Estimates for ideal, clean interfaces

[ML-predicted r2SCAN+rVV10] trigonal Ta2C (0001) on fcc Pd (110): interfacial work of separation = 5.4 J m-2
[ML-predicted r2SCAN+rVV10] Fdd2 Y3Ge5(001) on Pm-3m Cu3Au(100): interfacial work of separation = 2.71 J m-2
[ML-predicted r2SCAN+rVV10] Fm-3m Ir(110) on I4/mcm Fe2B(101): interfacial work of separation = 4.7 J m-2
[ML-predicted r2SCAN+rVV10] hexagonal Hf (10-11) on rhombohedral LiRhO2 (0001) (remark: this method failed a lab check: work of separation): interfacial work of separation = 1.68 J m-2
[ML-predicted r2SCAN+rVV10] trigonal Sm2O2S (01-11) on monoclinic Bi2In4S9 (001): interfacial work of separation = 0.67 J m-2
[ML-predicted r2SCAN+rVV10] tetragonal ZrSiS (001) on orthorhombic PtGe (001): interfacial work of separation = 0.84 J m-2
[ML-predicted r2SCAN+rVV10] tetragonal W5Si3 (110) on cubic BeS (110) (remark: this method failed a lab check: work of separation): interfacial work of separation = 1.29 J m-2
[ML-predicted r2SCAN+rVV10] cubic K2Pt (110) on columbite CaNb2O6 (010): interfacial work of separation = 0.97 J m-2
[ML-predicted r2SCAN+rVV10] monoclinic Ni3Sn4 (100) on tetragonal LaOCl (001) (remark: this method failed a lab check: work of separation): interfacial work of separation = 0.79 J m-2
[ML-predicted r2SCAN+rVV10] hexagonal Nb3Se4 (10-10) on B20 PdGa (110): interfacial work of separation = 1.55 J m-2
[ML-predicted r2SCAN+rVV10] cubic SrTiO3 (110) on tetragonal MgF2 (110): interfacial work of separation = 0.85 J m-2
[ML-predicted r2SCAN+rVV10] P-3m1 Ba5Ta4O15(0001) on P-3m1 HfS2(0001): interfacial work of separation = 0.38 J m-2
[ML-predicted r2SCAN+rVV10] cubic TiN (100) on NaTl-type LiGa (110): interfacial work of separation = 1.16 J m-2
[ML-predicted r2SCAN+rVV10] cubic Ir (110) on orthorhombic SiS2 (110) (remark: this method failed a lab check: work of separation): interfacial work of separation = 1.37 J m-2
[ML-predicted r2SCAN+rVV10] BaF2 (111) with an AgMg (110) overlayer (remark: this method failed a lab check: a work of adhesion's change between two substrates): interfacial work of separation = 0.49 J m-2
[ML-predicted r2SCAN+rVV10] Fm-3m Cu(110) on Fd-3m HfMo2(110): interfacial work of separation = 3.85 J m-2
[ML-predicted r2SCAN+rVV10] cubic Ir (111) on rock-salt ErAs (100): interfacial work of separation = 2.93 J m-2
[ML-predicted r2SCAN+rVV10] orthorhombic MoP2 (111) on trigonal NiTe2 (0001): interfacial work of separation = 0.93 J m-2
[ML-predicted r2SCAN+rVV10] Fm-3m TiC(100) on P63/mmc TiSe(10-10): interfacial work of separation = 0.98 J m-2
[ML-predicted r2SCAN+rVV10] P4/mcc NbTe4(110) on Cmce KO(010) (remark: this method failed a lab check: work of separation): interfacial work of separation = 0.24 J m-2
[ML-predicted r2SCAN+rVV10] fcc Pd (110) on bcc Nb (100): interfacial work of separation = 4.91 J m-2
[ML-predicted r2SCAN+rVV10] tetragonal TaO2 (100) on orthorhombic CaCl2 (110) (remark: this method failed a lab check: work of separation): interfacial work of separation = 0.79 J m-2
[ML-predicted r2SCAN+rVV10] fcc Ni (111) on cubic Ca (100): interfacial work of separation = 2.63 J m-2
[ML-predicted r2SCAN+rVV10] P6/mmm ScB2(10-11) on Pmmn Cu3Sn(021): interfacial work of separation = 2.64 J m-2
[ML-predicted r2SCAN+rVV10] tetragonal Si3Ge (210) [diamond structure (310)] on orthorhombic BiInO3 (100): interfacial work of separation = 1.91 J m-2
[ML-predicted r2SCAN+rVV10] cubic LaZn (110) on xenotime TbPO4 (110) (remark: this method failed a lab check: work of separation): interfacial work of separation = 1.29 J m-2
[ML-predicted r2SCAN+rVV10] orthorhombic TiSi (001) on hexagonal ZnS (10-10) (remark: this method failed a lab check: work of separation): interfacial work of separation = 1.3 J m-2
[ML-predicted r2SCAN+rVV10] Fm-3m ThO2(111) on Cmcm Ta3N5(001): interfacial work of separation = 1.4 J m-2
[ML-predicted r2SCAN+rVV10] orthorhombic TiSi (110) on rhombohedral Y2C (10-14): interfacial work of separation = 2.24 J m-2
[ML-predicted r2SCAN+rVV10] hexagonal Nb5N6 (10-10) on tetragonal Sr4P2O (001) (remark: this method failed a lab check: work of separation): interfacial work of separation = 1.97 J m-2
[ML-predicted r2SCAN+rVV10] cubic BaSnO3 (110) on orthorhombic Sr2PdO3 (001): interfacial work of separation = 0.92 J m-2
[ML-predicted r2SCAN+rVV10] trigonal Ti6O (10-10) on hexagonal Ta3AlC2 (0001): interfacial work of separation = 4.41 J m-2